ML-r2SCAN predicts that CoAlSe (Cmcm) has an electrical resistivity times electron MFP of 37 ×10⁻¹⁶ Ω m².

ML-r2SCAN predicts that AuIr2AlMg2Ba (Pbam) has an electrical resistivity times electron MFP of 23 ×10⁻¹⁶ Ω m².